TiSnC (Pnma) by ML-DFT (r2SCAN) -> highest plasma frequency 5.21 eV
Zn2AuGa (Pnma) by ML-DFT (r2SCAN) -> highest plasma frequency 6.75 eV
BaZrCa (P3m1) by ML-DFT (r2SCAN) -> highest plasma frequency 2.14 eV
BaPdCu5 (P-3m1) by ML-DFT (r2SCAN) -> highest plasma frequency 5.11 eV
LiY2OsN4 (P21/m) by ML-DFT (r2SCAN) -> highest plasma frequency 2.26 eV
Sc5Mg4Hf (P4/mmm) by ML-DFT (r2SCAN) -> highest plasma frequency 3.35 eV
Sb2IrTe6 (P-31m) by ML-r2SCAN+rVV10 -> highest plasma frequency 3.25 eV
BaIr2ZnSi (P4/nmm) by ML-DFT (r2SCAN) -> highest plasma frequency 3.50 eV